Estimates for ideal, clean interfaces

crystal, functional, remark, work of separation [J/m²]
film of P-3m1 Cs2PtC2(10-10) on Fm-3m NaBr(110), ML-estimated r2SCAN+rVV10, -, 0.26
film of Pmmn Ag3Sn(001) on C2/m In2Ge2O7(111), ML-estimated r2SCAN+rVV10, this method failed a lab check: work of separation, 1.01
film of P-3m1 Sc2C(01-11) on Pnnm CaBr2(100), ML-estimated r2SCAN+rVV10, this method failed a lab check: work of separation, 0.45
film of Cmcm V2B3(010) on Fm-3m TaN(100), ML-estimated r2SCAN+rVV10, -, 6.03
film of I4/mcm TiSb2(101) on Cmcm HfGe2(010), ML-estimated r2SCAN+rVV10, -, 1.91
film of Pm-3m YbPd(111) on Pm-3m FeNi3(111), ML-estimated r2SCAN+rVV10, -, 3.04
film of Pm-3m TbZn(110) on Pm-3m TlBr(110), ML-estimated r2SCAN+rVV10, this method failed a lab check: work of separation, 1.24
film of P4/mmm MnIr(110) on C2/c LaNbO4(22-1), ML-estimated r2SCAN+rVV10, this method failed a lab check: work of separation, 1.56